According to ML-DFT-HSE06, Eu3Zn4Ir2Ru6 (space group P-31m) has an estimated band gap of 0.00 eV.

At the ML-DFT-HSE06 level, CeSc4Tl8Ga3Cl24 (space group Ama2) shows an estimated band gap of 3.46 eV.

According to ML-GW (G₀W₀@r²SCAN), ZnBe<sub>4</sub>O<sub>5</sub> (space group #82) has an estimated band gap of 8.03 eV.

According to ML-DD-r²SCANH with spin-orbit coupling, CdBe<sub>3</sub>Se<sub>4</sub> (space group #31) has an estimated band gap of 3.99 eV.